Approximate values from a learned model for possibly hypothetical materials.

[ML-r2SCAN+U+rVV10] UMnAl2In2Cl8 in #162, (10-10) slab: E_surf = 0.2 J/m2
[ML-r2SCAN] NbSi in #63, (0 4 1) slab: E_surf = 1.6 J/m2